# A fitted model's guesses for materials that may not exist (not simulated directly)

Ti4CuZnC2 (P-6m2), neutral Zn vacancy, Zn-rich | ML-r²SCAN | defect formation energy: 1.93 eV
Cs3TbTe3 (C2/m) | ML-r²SCAN | rigidity modulus: 4.20 GPa